All results below come from a machine-learned surrogate that estimates what the named method would give; none is a calculation or measurement. Some random noise has been added.

Our ML-predicted HSE06 estimate of the pairwise binding energy for a single Ge vacancy and Cd substituting for Ge on neighbouring sites in germanium (remark: all defects neutral) is about 1.7 eV.
For reference, the ML-predicted HSE06 trap binding energy (last interstitial only, all species neutral, positive if trapped) for the Au interstitial bound to a vacancy decorated with one Te on adjacent substitutional sites in Si is 5.02 eV.
We report the ML-predicted HSE06 total cluster binding energy for a vacant site bordered by three Ga and one N in substitutional positions in silicon (remark: all defects neutral) as 6.0 eV.
The ML-predicted HSE06 neutral-state binding energy for one Hf atom in an interstitial position immediately neighbouring one N atom in an interstitial position in germanium is 2.7 eV.
For the nearest-neighbour configuration of S at a site normally held by Si and the Pd-on-Si substitution in SiGe (F-43m), ML-predicted HSE06 gives the defect-pair binding energy (all species neutral, positive for attraction) as 1.5 eV.
Based on ML-predicted HSE06, the capture energy (drop in energy on adding one neutral interstitial to the neutral cluster) for the defect in Ge (Fd-3m) made by adding one Pt atom in an interstitial position to a dopant-vacancy complex of composition Zn4V is estimated at 2.1 eV.
